A fitted model's guesses.

Within ML-HSE06 with spin–orbit coupling, the junction between Al0.875In0.125As and Al0.4375Ga0.5625As0.8125Sb0.1875, (110) orientation, at the in-plane lattice constant of GaAs (remark: this method failed a lab check) is found to have an electron barrier from the first layer into the second of 0.17 eV. Fe on the Hf site (Fe_Hf) in cubic Ca6HfO8 in Fm-3m, no. 225 (optimal growth conditions for forming the defect) was studied in ML-r2SCAN with HSE06 band edges (remark: further charges may be stable), where its formation energy with Fermi level in mid gap equals 0.63 eV. Within ML-r2SCAN+rVV10, the In(001)/single-layer MoSSe (S side down) contact is found to have a unrelaxed work of separation of 0.45 J/m². A (10-10)-oriented surface of hexagonal GePa in P6_3/mmc, no. 194 was studied in ML-r2SCAN, where its work function equals 3.72 eV. amorphous As19Sn11Ge5Te65 was studied in ML-r2SCAN with HSE06's shift (remark: a learned potential made the glass; this method failed a lab check), where its predicted Tauc gap equals 0.44 eV. Within ML-r2SCAN, tetragonal NbNiRu2 in P4/mmm, no. 123 is found to have a bulk modulus of 271 GPa. Within ML-r2SCAN, SiO2/HfO2 (amorphous, dipole layer: Tl oxide, cation dose: 10.9×10¹⁴/cm²) (remark: a learned potential made the glass; this method failed a lab check; the HfO2 is largely crystalline) is found to have a threshold shift of -1.157 V. hexagonal Ir12Pt2Sn7 in P-6, no. 174 was studied in ML-r2SCAN, where its shear modulus equals 63 GPa. A (201)-oriented surface of tetragonal BaP4Ru4Sc in P4/mmm, no. 123 was studied in an ML model of the study of adsorption in HSE06 (starting from r2SCAN's structures), where its adsorption energy of OH by HSE06 equals -1.19 eV. the Co-terminated FeSi-type CoSi(111)/Ni(001) interface was studied in ML-r2SCAN+rVV10 (remark: this method failed a lab check), where its work of separation equals 4.22 J/m². Within ML-HSE06 with spin–orbit coupling, the junction between In0.8125Ga0.1875As0.0625P0.9375 and Al0.6875In0.3125As, (001) orientation, at the in-plane lattice constant of GaSb (remark: this method failed a lab check) is found to have a hole barrier from the first layer into the second of -0.03 eV. amorphous S53Ba40Ti7 oxide was studied in ML-r2SCAN+rVV10 (remark: a learned potential made the glass), where its formation energy equals -2.54 eV/atom.